| Compound | Space group | Method | Bulk modulus B [GPa] |
|---|---|---|---|
| CuBe2AlO4 | R-3m | ML-r2SCAN | 211 |
| Co2SnGe | P21/c | ML-r2SCAN | 134 |
| hexagonal Bi5MnPr3 | P6_3/mcm, no. 193 | ML-r2SCAN+rVV10 | 57 |
| monoclinic Au2BaAs2 | C2/m, no. 12 | ML-r2SCAN | 65 |
| monoclinic PtNi2La6 | P2_1/m, no. 11 | ML-r2SCAN | 36.9 |
| hexagonal Nb2HfB3 | P6_3/mmc, no. 194 | ML-r2SCAN | 239 |
| Zr9Al6Cr2CoN3 | P1 | ML-r2SCAN | 135 |
| orthorhombic W2Mn6Nb | Pmn2_1, no. 31 | ML-r2SCAN | 130 |
| tetragonal Bi5Sr8Se | I-4, no. 82 | ML-r2SCAN+rVV10 | 33.2 |
| tetragonal MnRhHfSi2 | I-4m2, no. 119 | ML-r2SCAN | 174 |
| CsCu2As2 | I4/mmm | ML-r2SCAN | 37.8 |
| tetragonal NbSnBa2O6 | I4, no. 79 | ML-r2SCAN+rVV10 | 153 |
| orthorhombic La2Ba2O5 | Cmce, no. 64 | ML-PBEsol | 96 |
| hexagonal ZnSc2Rh3 | P-6m2, no. 187 | ML-r2SCAN | 155 |
| cubic Zn4OTe3 | P-43m, no. 215 | ML-r2SCAN | 61 |
| trigonal AlS3O9Cl3 | P-3, no. 147 | ML-r2SCAN | 11.1 |